Estimates, from a fitted model

# ML-estimated thermal conductivity [W/(m K)]; ML-estimated melting point [kelvins]; ML-estimated heat of formation [eV/atom]; ML-estimated Debye temperature θ_D [kelvin]; ML-estimated bulk modulus [GPa]
ZrIrGa: 8.6 1956 -0.86 273 170
TbGdO3: 2.25 2456 -3.82 400 150
Hg0.75Mg0.25S (F-43m): 1.15 1212 -0.56 180 58
YTbO3: 3.12 2466 -3.89 446 150
SSc2Te2: 2.00 1642 -1.65 261 47
Cd5Si2As6: 1.90 1108 -0.18 226 64
TlZnSb (Pnma): 2.89 690 -0.08 154 35
Hg3CrBrO4: 1.16 1054 -1.09 176 65
CBr3: 1.53 274 0.00 126 9
ZrHg2S4: 0.82 1139 -0.87 179 48
La2Au5Cl21: 0.85 498 -1.01 126 14
TlSr2(SH)7: 0.82 697 -0.75 218 22
Mg(InTe2)2: 1.36 1057 -0.59 167 26
CaZn2Bi2: 2.09 1040 -0.40 186 47
S2As0.0788N0.9062: 2.92 398 0.33 197 10
SeCO3: 2.59 552 -0.94 258 22
Sc2GeS5 (C2/c): 2.83 1483 -1.53 351 59
Fe6SnB6: 12.9 1719 -0.28 615 210
Cs3Yb2AsS6: 0.92 1322 -1.62 179 30
ErIG (Er3Fe5O12): 5.6 1902 -2.60 505 160
Ca4Be4ZnSb6: 2.36 1357 -0.57 282 51
La2Ho2Er2Si6O21: 2.28 1985 -3.57 458 150
CsYbF4 (I4_1/a): 1.69 1267 -3.86 234 39
ZrRhAs: 6.2 2014 -1.13 374 180
Sb2PbS4: 0.83 870 -0.35 190 29
Cd0.9OSr0.1: 3.06 1583 -1.49 330 130
Cr1.61AgGe0.39S4: 1.20 1345 -0.69 279 80
Co2Ag3F7: 1.42 983 -1.72 259 77
AgBr2K: 0.67 735 -1.26 155 23
Li0.72Ag0.28GaSe2: 1.41 1085 -0.89 239 44
BiNiPt: 10.6 1125 -0.12 191 130
ZnH4SO6: 1.29 638 -1.40 396 39